# Values estimated by a neural network for possibly hypothetical materials (not first-principles results)

According to ML-r2SCAN+rVV10 with HSE06 band edges, orthorhombic Cs2Se3(010) on cubic Sn(110), fit 2 has a valence band discontinuity ΔEv (positive if higher in Cs2Se3) of -1.34 eV.
According to ML-r2SCAN+rVV10, a neutral Vac_{As} center in Al1 As1 S1 Zn1 [Pca2_1] (at the As-rich extreme) has a defect formation enthalpy ΔHf of 4.22 eV.
At the ML-r2SCAN level, the (1 1 0) facet of Heusler Ni2NbSn shows an energy of adsorption of CO (r²SCAN meta-GGA) of -2.11 eV.
At the ML-r2SCAN+rVV10 level, SnMo6Se8 [R-3] (remark: without LO-TO splitting) shows a highest phonon wavenumber at q = 0 (without LO–TO splitting) of 307 1/cm.
At the ML-r2SCAN+rVV10 level, Cl5 Sb5 Ti2 Zr3 [Amm2] shows an estimated band gap of 0.00 eV.
At the ML-r2SCAN+rVV10 level, the (1 0 1) facet of N1 Na5 Te1 [P4/mmm] shows an ionisation energy of 2.46 eV.
According to ML-r2SCAN, Hf8 N5 [P-4m2] has a resistivity ρ at 300 K of 57 micro-ohm cm.
According to ML-r2SCAN, Co3 Cu2 Hf3 Sb3 Sc2 Sn2 [Imm2] has a r2SCAN high-frequency relative permittivity of 19.0.